Estimated by a model fitted to DFT

P4/mmm MnPt(110) on I4/mcm Ir3Si(110) | surrogate r²SCAN+rVV10 | work per unit area to separate the interface into two free surfaces: 5.12 J/m^2
orthorhombic SrZrO3(010) with a cubic NbO(100) overlayer | surrogate r²SCAN+rVV10 (remark: this method failed a lab check: work of separation) | work per unit area to separate the interface into two free surfaces: 3 J/m^2